Estimates, from a fitted model

Columns: ML-estimated formation enthalpy [eV atom⁻¹]; ML-estimated Debye characteristic temperature [K]; ML-estimated shear modulus [GPa]; ML-estimated fusion temperature [kelvin]
La2Zr2S7, -2.15 310 36.0 1800
Cr11Sn (I41/amd), 0.06 500 92 1700
NaGaF4, -3.01 370 23.4 960
tetragonal Tb5Al3 (I4/mcm), -0.43 230 30.6 1300
hexagonal NbAl0.72Cu1.28 (P63/mmc), -0.27 380 78 1600
cubic Pt4O (Pm-3m), -0.03 210 59 1500
rhombohedral CsH3Br4 (R-3c), -0.89 110 3.86 330
Sm2Bi, -0.85 190 29.1 1900
Ce4Ga3Au9O24, -1.53 280 41.2 1400
tetragonal Au41S5 (I4/m), 0.06 130 20.6 1100
Tb6PrIrO12, -3.44 390 68 2300
TaCu, 0.01 300 67 1700
FeHoO12W3, -2.41 360 46.9 1400
BMn2H7, -0.10 460 27.2 790
Br0.8Cl0.2F4K, -1.64 190 6.9 430
Na2MoSe4, -0.75 160 7.4 800